These calculated values have been blurred a little, so none is exact.

Modelling the aluminum dopant replacing silicon at film site 6, next to 5 Ti and 3 Si atoms, in sample 1 of an amorphous Ti0.33Si0.67 contact to silicon with approximate r²SCAN (VASP, relaxed), one finds that the segregation energy from the bulk is -1.06 eV.
The predicted segregation energy from the bulk for Sb for Si in plane 2 (site 4, with 2 Ti and 3 Si as neighbours) at a contact of amorphous Ti0.50Si0.50 on Si, sample 23, using approximate r²SCAN (Ansatz, unrelaxed), is about -1.7 eV.
The approximate r²SCAN (VASP, relaxed) result for the segregation energy from the bulk of the selenium dopant occupying germanium site 2, surrounded by 3 Ti, 2 Ge and 1 Si, in the film of an a-Ti0.50(Si,Ge)0.50-on-Si0.5Ge0.5 contact (sample 23) is -1.90 eV.
What does approximate r²SCAN (VASP, relaxed) give for the segregation energy from the bulk of sample 3 of the Si0.5Ge0.5/amorphous Ti0.50(Si,Ge)0.50 junction with Ga in place of Si at site 1 of plane 2 (coordination shell: 4 Si)? about -0.5 eV.
The approximate r²SCAN (Ansatz, on VASP's structure, k points: 4) result for the segregation energy from the bulk of the selenium dopant replacing germanium at film site 2, next to 2 Ni and 3 Ge atoms, in sample 3 of an amorphous Ni0.50Ge0.50 contact to germanium is about -1.7 eV.
Property: segregation energy from the bulk; system: a-Ni0.50Si0.50/Si (contact sample 3, dopant: P_Si, plane 2, site 1, NN: 4 Si); approximate r²SCAN (Ansatz, on VASP's structure, k points: 4) value: -1.1 eV.
Density functional theory with approximate HSE06 (VASP, unrelaxed, k points: 2) puts the segregation energy from the bulk for As for Si in plane 4 (site 1, with 4 Si as neighbours) at a contact of amorphous Ti0.50Si0.50 on Si, sample 14 at -0.32 eV.
System: B for Si in plane 5 (site 1, with 4 Si as neighbours) at a contact of amorphous Ti0.50Si0.50 on Si, sample 13; functional: approximate HSE06 with spin–orbit coupling; segregation energy from the bulk: -0.73 eV.
Checked the approximate r²SCAN (VASP, relaxed, spin orbit: False) segregation energy from the bulk for a-Zr0.50Si0.50/Si (contact sample 2, dopant: Sb_Si, plane 5, site 4, NN: 4 Si) and got -0.51 eV.
For a system consisting of sample 26 of silicon contacted by amorphous Ti0.50Si0.50 with the Si atom at site 2 of plane 2 (adjacent to 1 Ti and 4 Si) replaced by P, the approximate r²SCAN (VASP, unrelaxed) segregation energy from the bulk is -0.2 eV.
Evaluating the segregation energy from the bulk for substitutional Ga on Si site 2 (1 Ti, 2 Ge and 2 Si neighbors) in plane 2 of the amorphous Ti0.50(Si,Ge)0.50/Si0.5Ge0.5 interface (sample 2) with approximate HSE06 (VASP, unrelaxed, k points: 2) gives -0.7 eV.
For reference, the approximate r²SCAN (VASP, relaxed) segregation energy from the bulk for As for Ge in the film (site 7, with 8 Ti and 1 Si as neighbours) at a contact of amorphous Ti0.62(Si,Ge)0.38 on Si0.5Ge0.5, sample 1 is about -1.3 eV.
